None of the values below was calculated or measured; each is a machine-learned estimate of what the named method would yield. Some random noise has been added.

Method: ML-predicted HSE06; property: attachment energy (one extra neutral interstitial joining a neutral cluster, positive if bound); structure: the complex formed when one Pd atom in an interstitial position joins a vacant site bordered by one N in substitutional positions in germanium; value: 3.2 eV.
Method: ML-predicted r2SCAN; property: segregation energy per atom (most stable interface position minus a position inside the semiconductor); structure: interstitial Cl at the Ge(001) face beneath a layer of VIr3 (relaxed from COD 1538096) (remark: an idealized interface); value: -2.28 eV.
What does ML-predicted HSE06 give for the pairing energy (isolated neutral defects minus neutral pair, positive if bound) of the nearest-neighbour pair of O at a site normally held by Te and an interstitial vanadium atom in zinc-blende ZnTe? 1.81 eV.
The ML-predicted HSE06 functional places the pairwise binding energy for the Mn_i defect paired with S substituting for Te at nearest-neighbour distance in CdTe (F-43m) (remark: all defects neutral) at about 0.4 eV.
ML-predicted HSE06 puts the neutral-pair binding energy for the first-neighbour pair formed by a single Ti interstitial and an interstitial Hf atom in SrTiO3 at 0.6 eV.
For silicon with one Ni atom in place of a host Si atom sitting right next to substitutional P on the Si site, we find the ML-predicted HSE06 pair binding energy (neutral charge states, negative if unbound) to be about 1.5 eV.
